Estimates, from a fitted model

# ML-estimated elastic constant C33 [GPa]; ML-estimated formation enthalpy [eV/atom]
Mg0.056Hf0.056Al0.888N0.9Ga0.1: 316 -1.52
La1.69Sr0.31CuO4: 252 -2.86
Bi0.4As0.6: 52 -0.03
Hg0.5Zn0.5Te: 69 -0.36
Ca1 Cd4: 83 -0.23
Ni3 Zr5 [No. 193]: 165 -0.40
C1 Ga2 Ho1 Ni2: 215 -0.53
Co1 Se1 Yb1: 136 -1.12
La2GeN2O10: 112 -1.82
H2 K1 O4 V1: 42.8 -1.87
Ni1 Pb2: 122 -0.02
dithallium triselenide: 40.0 -0.23
Ga0.92Sc0.08N: 331 -0.80
La5Fe3: 60 0.00
Cr2 Na1 O8 Rb3: 58 -2.07
In0.72Sc0.28N [No. 186]: 222 -0.61
Ti0.6Nb0.4B1.97: 467 -0.98
Mn1.45Sn2.55: 110 -0.07
Cu3Yb4O9: 208 -2.58
ScFeCl6: 40.1 -1.70
H4 Mn1: 98 0.01
In1 Mo5 P2: 339 -0.32
In0.37Y0.63N: 274 -1.23
F1 I1 Zn1 [No. 129]: 27.2 -1.64
Tl0.98Sc0.02: 53 0.00
iridium diboride [No. 191]: 625 -0.12